Predictions of a model fitted to DFT for possibly hypothetical materials (not calculations):

With ML-DFT-r2SCAN, we obtain for the neutral Va_O defect in Nb₅VO₁₅ (space group P-1, No. 2) (O-rich) a formation energy E_f of 3.5 eV. With ML-DFT-r2SCAN, we obtain for the neutral v_Ag defect in HoGa₂AgHg (space group Pmm2, No. 25) (Ag-rich) a formation energy E_f of 0.5 eV. With ML-DFT-r2SCAN, we obtain for the neutral v_S defect in CaNi₃S₄ (space group Pm-3n, No. 223) (S-rich) a formation energy E_f of 2.8 eV. Calculations on the neutral v_O defect in In₄Sn₃O₁₂ (space group P1, No. 1) (O-rich) with ML-DFT-r2SCAN yield a formation energy E_f of 3.6 eV. With ML-DFT-r2SCAN, we obtain for the neutral v_Ta defect in LiLu₈TaO₁₃ (space group P-1, No. 2) (Ta-rich) a formation energy E_f of 0.4 eV. With ML-r2SCAN+rVV10, we obtain for a neutral Te vacancy in Ag5InTe3 (space group Cmcm) (Te-rich) a formation energy E_f of 1.5 eV. Calculations on the neutral v_Te defect in Ta₂NiTe₅ (space group Cmcm, No. 63) (Te-rich) with ML-r2SCAN+rVV10 yield a formation energy E_f of 2.2 eV. Calculations on the neutral v_Ba defect in ordered Ba₀.₇₅Sr₀.₂₅PtAu₃ (space group I4mm, No. 107) (Ba-rich) with ML-DFT-r2SCAN yield a formation energy E_f of 4.2 eV.